Predictions of a model fitted to DFT for possibly hypothetical materials (not first-principles results):

| formula | space group | system | method | remark | result |
|---|---|---|---|---|---|
| hexagonal Mg6Sr2Ge3 | P-62m | - | ML-r2SCAN | - | formation energy -0.36 eV atom⁻¹ |
| a-Sb18Si16Te66 | - | - | ML-r2SCAN | a learned potential made the glass | static relative permittivity 22.3 |
| RhIn3 | Pnma | In and Rh on each other's sites, charge: 0 | ML-r2SCAN | - | energy required to interchange two atoms on nearby lattice sites 2.23 eV |
| hexagonal InGe2As4P9 | P6_3mc | - | ML-HSE06 with spin-orbit coupling | - | predicted band gap 0.59 eV |
| 1L WSSe (S side down)/Cu(110) interface | - | - | ML-r2SCAN+rVV10 with HSE06 band edges | this method failed a lab check | Schottky barrier to the conduction band 0.42 eV |
| film of Rh(001) on La2O3(0001) | - | - | ML-r2SCAN+rVV10 with HSE06 band edges | - | Schottky barrier to the conduction band 2.49 eV |
| tetragonal In2ZnGeN4 | I-4 | (110) surface | ML-r2SCAN | - | adsorption energy of NH2 calculated with the r²SCAN functional -0.24 eV |
| film of Pt(001) on Ti2N(110) | - | - | ML-r2SCAN+rVV10 | this method failed a lab check | W_sep 4.96 J/m² |
| monoclinic C5H5IrN2S2 | P2_1/c | - | ML-HSE06 | - | predicted band gap 2.78 eV |
| orthorhombic IrSr2 | Pnma | - | ML-r2SCAN+rVV10 | - | predicted band gap 0.00 eV |
| cubic Rb2PbCl6(111)/cubic CuI(110) heterojunction | - | - | ML-r2SCAN+rVV10 with HSE06 band edges | - | valence band discontinuity ΔEv (positive if higher in Rb2PbCl6) -1.84 eV |
| orthorhombic LaAsTe(101)/c-BN(100) heterojunction | - | - | ML-r2SCAN+rVV10 with HSE06 band edges | - | valence band discontinuity ΔEv (positive if higher in LaAsTe) 2.02 eV |
| Ge5TeAuSe3 | Cm | (010) surface | ML-r2SCAN+rVV10 | - | electron work function 4.65 eV |
| Pb(111) on ZnAl2O4(001) (spinel structure) | - | - | ML-r2SCAN+rVV10 | this method failed a lab check | W_sep 0.44 J/m² |
| TlCrWO6 | P-31c | - | ML-r2SCAN | - | effective mass of holes 5.8 m_e |
| body-centered tetragonal indium metal | - | S as a dilute alloying solute | ML-r2SCAN | - | enthalpy of dissolution of the solute from its elemental form 0.11 eV |
| orthorhombic SnCo2O4 | Imma | neutral vacant oxygen site (Va_O), O-rich | ML-r2SCAN | - | ΔEf 3.96 eV |
| hexagonal Ni18Cd12P17 | P-6m2 | - | ML-HSE06 | - | predicted band gap 0.00 eV |
| cubic ordered Mg0.25Zn0.75Te | P-43m | (210) surface | ML-r2SCAN+rVV10 | - | γ_surf 0.60 J/m² |
| a-Al0.79Hf0.21OxNy (N/(N+O) = 0.27) | - | - | ML-r2SCAN+rVV10 | a learned potential made the glass | Young's modulus 173 GPa |
| rhombohedral PtTi4Se2 | R-3m | - | ML-r2SCAN+rVV10 | - | plasma energy ħω_p 2.33 eV |
| WN/CdZnTe2(001) metal-semiconductor junction | - | - | ML-r2SCAN with HSE06 band edges | this method failed a lab check | Schottky barrier to the conduction band 0.64 eV |
| orthorhombic CdLaKS3 | Cmcm | - | ML-HSE06 | - | electronic dielectric constant 4.36 |
| rhombohedral Ir3RhO6 | R3 | temperature: 300 | ML-r2SCAN | - | r2SCAN-BTE orientationally averaged lattice thermal conductivity at 300 K in the isotopically pure limit 58 W m⁻¹ K⁻¹ |
| tetragonal BaTeAl3 | I4mm | - | ML-r2SCAN | - | incompressibility 47.6 GPa |
| monoclinic ZnCu2GeTeS3 | Cm | at 300 K | ML-r2SCAN | - | isotopically pure lattice thermal conductivity 6.6 W m⁻¹ K⁻¹ |
| RbBF4 | Pnma | K on Rb's site, in the growth that favours it most | ML-r2SCAN with HSE06 band edges | further charges may be stable | midgap formation energy -0.08 eV |
| orthorhombic Zn2BaO3 | Immm | - | ML-PBEsol | - | predicted band gap 1.51 eV |
| CsK2BAs2 | Ibam | temperature: 300 | ML-r2SCAN+rVV10 | - | r2SCAN-BTE orientationally averaged lattice thermal conductivity at 300 K in the isotopically pure limit 0.72 W m⁻¹ K⁻¹ |
| KNa11Sc4F24 | R3 | - | ML-r2SCAN | - | electronic dielectric constant 1.96 |
| rhombohedral cobalt silicofluoride (CoSiF6) | R-3 | - | ML-GW (G0W0 from r2SCAN) | - | predicted band gap 6.38 eV |
| orthorhombic Mo2AlSrC | Cmmm | (010) surface | ML-r2SCAN | - | adsorption energy of CO calculated with the r²SCAN functional -1.71 eV |